These calculated values have been blurred a little, so none is exact

quartz-type GeO2, nearest-neighbour configuration of a single O vacancy and the Y-on-Ge substitution | approximate HSE06 (remark: the host may rearrange around Y_Ge–v_O(-1); Y_Ge can rearrange into a lower defect) | Fermi-level-dependent binding energy at the conduction band's bottom: 0.65 eV
β-Ga2O3, In in place of one Ga atom next to a Mg_Ga substitution | approximate HSE06 | binding energy associated with In_Ga(0) + Mg_Ga(-1) → In_Ga–Mg_Ga(-1): -0.06 eV
hexagonal GaN, vacancy on the Ga site beside an Al atom occupying a Ga site | approximate HSE06 | association energy for Al_Ga(0) + v_Ga(-2) → Al_Ga–v_Ga(-2): 0.05 eV
baddeleyite-type HfO2, complex of Sr at a Hf site and Zr at a Hf site | approximate HSE06 | reaction energy gain for Sr_Hf(-2) + Zr_Hf(0) → Sr_Hf–Zr_Hf(-2): 0.1 eV
4H-SiC in P63mc, Ge_Si-V_C complex | approximate HSE06 | energy lowering upon pairing, Ge_Si(0) + v_C(-1) → Ge_Si–v_C(-1): 0.34 eV
Hf0.5Zr0.5O2 in hafnia's polar orthorhombic form, with Hf and Zr in alternate (001) planes, Ta_Hf substitution paired with a missing Zr atom | approximate HSE06 (remark: some electrons of Ta_Hf–v_Zr(-7) may be the host's own; Ta_Hf–v_Zr(-7) may not be converged; Ta_Hf–v_Zr can rearrange into a lower defect; some electrons of Ta_Hf(-4) may be the host's own; v_Zr can rearrange into a lower defect) | binding energy (positive if they attract) (Fermi level at the conduction band's bottom): -1.01 eV
Si-I, nearest-neighbor pair of an antimony atom occupying a silicon site and germanium substituting for silicon | approximate HSE06 | binding energy (positive if they attract) (between neutral defects): -0.01 eV
zinc-blende GaAs, complex of Se substituting for As and the Ga vacancy | approximate HSE06 (remark: v_Ga can rearrange into a lower defect) | neutral binding energy: 1.95 eV
monoclinic ZrO2, Al_Zr-H_i complex | approximate HSE06 | binding energy (positive if they attract) (Al_Zr(0) + H_i(+1) → Al_Zr–H_i(+1)): 0.71 eV
alpha-quartz SiO2 in P3221, F on O's site next to Ge on Si's site | approximate HSE06 (remark: the host may rearrange around F_O(0)) | E_B (neutral): 1.47 eV